{"formula": "LaTiSiOx glass (La:Ti:Si = 47:44:9)", "xc": "ML-r2SCAN+rVV10", "remark": "a learned potential made the glass", "modulus of elasticity [GPa]": 91}